mercury in copper at 450 K
functional: ML-r²SCAN
intergranular segregation free energy: -0.54 eV

barium in molybdenum at 500 K
functional: ML-r²SCAN
intergranular segregation free energy: -2.56 eV

Ir in Ti at 600 K
functional: ML-r²SCAN
intergranular segregation free energy: -0.53 eV

fluorine in titanium at 550 K
functional: ML-r²SCAN
intergranular segregation free energy: -0.18 eV

manganese in cobalt at 600 K
functional: ML-r²SCAN
intergranular segregation free energy: -0.25 eV

iron in tantalum at 750 K
functional: ML-r²SCAN
intergranular segregation free energy: -0.92 eV

rhenium in palladium at 650 K
functional: ML-r²SCAN
intergranular segregation free energy: -0.17 eV

Zn in Ta at 500 K
functional: ML-r²SCAN
intergranular segregation free energy: -0.80 eV

beryllium in molybdenum at 550 K
functional: ML-r²SCAN
intergranular segregation free energy: -1.36 eV

beryllium in platinum at 700 K
functional: ML-r²SCAN
intergranular segregation free energy: -0.38 eV

hydrogen in silver at 550 K
functional: ML-r²SCAN
intergranular segregation free energy: 0.00 eV

selenium in tantalum at 750 K
functional: ML-r²SCAN
intergranular segregation free energy: -1.66 eV

Pd in Al at 550 K
functional: ML-r²SCAN
intergranular segregation free energy: -0.38 eV

carbon in aluminum at 800 K
functional: ML-r²SCAN
intergranular segregation free energy: -0.45 eV

phosphorus in cobalt at 800 K
functional: ML-r²SCAN
intergranular segregation free energy: -0.84 eV

Pd in W at 700 K
functional: ML-r²SCAN
intergranular segregation free energy: -1.49 eV

lanthanum in platinum at 550 K
functional: ML-r²SCAN
intergranular segregation free energy: -1.41 eV

iridium in platinum at 400 K
functional: ML-r²SCAN
intergranular segregation free energy: 0.03 eV

iridium in aluminum at 400 K
functional: ML-r²SCAN
intergranular segregation free energy: -0.63 eV

molybdenum in palladium at 850 K
functional: ML-r²SCAN
intergranular segregation free energy: -0.16 eV

beryllium in platinum at 650 K
functional: ML-r²SCAN
intergranular segregation free energy: -0.38 eV

indium in nickel at 600 K
functional: ML-r²SCAN
intergranular segregation free energy: -0.74 eV

Au in Cu at 800 K
functional: ML-r²SCAN
intergranular segregation free energy: -0.32 eV

scandium in nickel at 550 K
functional: ML-r²SCAN
intergranular segregation free energy: -0.95 eV